A fitted model's guesses for possibly hypothetical materials.

With ML-r2SCAN, we obtain for AgAlCaNa$_{2}$F$_{12}$ (P1) a vibrational free energy F$_{vib}$ at T = 50 K of 52.1 meV per atom.